Formula & Symmetry & System & Theory & H adsorption energy (RPBE) [eV] \\
\hline
La2Hf2N3 & C2/m & (31-1) surface & ML-RPBE & -0.82 \\